Surrogate-model predictions

{"formula": "Zr5Al3C(10-11) (P63/mcm)/Hf5Ge3(10-11) (P63/mcm) interface", "xc": "ML-estimated r2SCAN+rVV10", "interface separation energy [J/m²]": 3.92}
{"formula": "P63/mmc Zr3Al3C5(0001) on Fm-3m Au(100)", "xc": "ML-estimated r2SCAN+rVV10", "interface separation energy [J/m²]": 3.11}
{"formula": "P-3m1 TiTe2(0001) on R-3m RbTmO2(10-11)", "xc": "ML-estimated r2SCAN+rVV10", "remark": "this method failed a lab check: work of separation", "interface separation energy [J/m²]": 0.33}
{"formula": "I4/m Hf5Te4(110) on P4/nmm LaCuOSe(101)", "xc": "ML-estimated r2SCAN+rVV10", "remark": "this method failed a lab check: work of separation", "interface separation energy [J/m²]": 0.78}
{"formula": "Pm-3m NdZn(100) on P63/mmc Pt2B(0001)", "xc": "ML-estimated r2SCAN+rVV10", "interface separation energy [J/m²]": 3.69}
{"formula": "Ti2InN(0001) (P63/mmc)/Zr2Si(211) (I4/mcm) interface", "xc": "ML-estimated r2SCAN+rVV10", "interface separation energy [J/m²]": 3.98}
{"formula": "Fd-3m ZnFe2O4(111) on Cmc21 Ge2ON2(100)", "xc": "ML-estimated r2SCAN+rVV10", "interface separation energy [J/m²]": 2.52}
{"formula": "Fd-3m LaPt2(100) on Fm-3m Au(100)", "xc": "ML-estimated r2SCAN+rVV10", "interface separation energy [J/m²]": 3.1}
{"formula": "FeRh(100) (Pm-3m)/Ta4N5(001) (I4/m) interface", "xc": "ML-estimated r2SCAN+rVV10", "interface separation energy [J/m²]": 3.6}
{"formula": "YOF(0001) (R-3m)/GeSe(100) (Pnma) interface", "xc": "ML-estimated r2SCAN+rVV10", "interface separation energy [J/m²]": 0.31}
{"formula": "K2O(111) (Fm-3m)/KErTe2(0001) (R-3m) interface", "xc": "ML-estimated r2SCAN+rVV10", "interface separation energy [J/m²]": 0.64}
{"formula": "Th2N2Te(101) (I4/mmm)/Tb2O2Te(101) (I4/mmm) interface", "xc": "ML-estimated r2SCAN+rVV10", "interface separation energy [J/m²]": 1.98}